Estimates, from a fitted model

Columns: ML-estimated κ_L [W m⁻¹ K⁻¹]; ML-estimated volume per atom [Å³ per atom]; ML-estimated ΔH_f [eV/atom]; ML-estimated Young's modulus [GPa]
Ca2GaNi2 = 3.28 20.1 -0.37 80
Au2CeGeRu2V3 = 4.32 16.45 -0.39 150
CaBa2Sb2 = 0.98 40.1 -1.18 40
ErSbPt = 3.08 22.9 -1.27 140
ZnAg2GeSe4 = 0.492 24.4 -0.39 47
IrPdSb6 = 2.31 24.8 -0.35 110
MnCu2SnSb4 = 2.79 25.7 -0.06 64
CoRhSb6 = 6.7 24.0 -0.26 140
LiCoN = 15.4 11.06 -0.35 120
PdSb2Se [Im-3] = 1.47 23.5 -0.35 73
AgHgAsS4 = 0.64 22.5 -0.17 37
Eu2Ni12As7 = 2.72 14.22 -0.55 140
RhAl3 = 2.95 15.03 -0.67 190
Cs5In12GeAs3P12 = 1.87 28.4 -0.42 52
Eu5Al2Sb6 = 1.15 31.8 -0.99 58
GeSbO3 = 3.76 15.78 -1.62 62
V3Ni7Sb6Ru = 2.98 16.59 -0.29 130
SrMg2Bi2 = 4.03 31.6 -0.68 59
Pr0.178La0.712Fe4Sb12.02 [Im-3] = 1.34 22.5 -0.22 140
Na2AgBi = 0.75 27.2 -0.29 30
Ba0.0344Nb0.8256CoSb = 3.82 17.83 -0.36 190
ZnGeSb2 = 7.3 28.1 -0.08 72
NbSiRh2 = 5.8 14.06 -0.75 240
CsSrTmTe3 [Cmcm] = 1.23 38.5 -1.66 35
Nb0.4845Fe0.3655SbCo = 4.04 16.78 -0.26 170
FeSe0.15S0.85 = 5.2 16.08 -0.51 90
VAg4BiSe2S4 = 0.440 22.7 -0.36 34
MnSb2Te [Im-3] = 1.21 27.1 -0.25 52
K3Sm(PS4)2 = 0.65 26.5 -1.26 27
La0.89Sb9.616Fe4As2.404 = 1.58 21.3 -0.25 150
GaFe3Ag2 = 3.30 14.49 0.09 120
Ga0.01Bi2Te2S0.99O0.01 = 0.84 31.2 -0.23 47